Learned estimates of DFT results (not first-principles results):

formula; functional; remark; elastic modulus (E) [GPa]
amorphous Ti73Fe27 oxide; ML-r2SCAN+rVV10; a learned potential made the glass; 117
amorphous Sb₁₆Te₃₀Se₃₀S₂₄; ML-r2SCAN+rVV10; a learned potential made the glass; 18
amorphous Zr63Si37 oxide; ML-r2SCAN+rVV10; a learned potential made the glass; 104
amorphous Hf₀.₆₃Ba₀.₃₇O₀.₆₅₂N₀.₆₅₂; ML-r2SCAN+rVV10; a learned potential made the glass; 81